Machine-learning estimates, not calculations

monoclinic zirconium oxide, migration of the Cr interstitial, 4+ charge state by ML-r²SCAN → migration barrier 2.33 eV
CuAu-I ordered InGaAs2 (space group P-4m2), Na on Ga's site next to Si on Ga's site, an ordered alloy by ML-HSE06 → binding energy (positive if they attract) (Fermi level at mid-gap) 0.63 eV
corundum aluminium oxide, migration of the Mn interstitial, neutral charge state by surrogate r²SCAN → migration barrier 2.38 eV
tetragonal SrTiO3 (space group I4/mcm), C on Ti's site next to Lu on Sr's site by ML-HSE06 (remark: shallow levels aren't counted) → transition level above valence band (+2/+1) 0.47 eV
wurtzite beryllium monoxide, F–P complex (FO–PO) by surrogate HSE06 (remark: shallow levels aren't counted) → transition level above valence band (+2/+1) 2.32 eV
diamond cubic elemental silicon, Fe–Li complex (Feᵢ–Liᵢ) by ML-HSE06 → binding energy (positive if they attract) (Fe_i(+1) + Li_i(+1) → Fe_i–Li_i(+2)) -0.25 eV
HfO2 (space group Pca21), Be on Hf's site next to Lu on Hf's site by ML-HSE06 (remark: shallow levels aren't counted) → transition level below conduction band (-1/-3) 4.24 eV
ordered ferroelectric Hf₀.₅Zr₀.₅O₂, migration of the Cr interstitial, 4+ charge state by estimated r²SCAN → migration barrier 2.29 eV
wurtzite aluminium nitride, diffusion of Al-site C via Al vacancies, 2- charge state by ML-r²SCAN → migration barrier 2.99 eV
zincblende Si₀.₅Ge₀.₅, Mg–vacancy complex (MgSi–VGe), ordered mixed crystal by estimated HSE06 → binding energy (positive if they attract) (Mg_Si(-1) + v_Ge(0) → Mg_Si–v_Ge(-1)) 1.71 eV
diamond-cubic Ge (space group Fd-3m), P on Ge's site next to Te on Ge's site by ML-HSE06 (remark: shallow levels aren't counted) → transition level above valence band (+2/+1) 0.15 eV
bixbyite indium sesquioxide (space group #206), H–N complex (Hᵢ–Nᵢ) by ML-HSE06 → binding energy (positive if they attract) (between neutral defects) 1.82 eV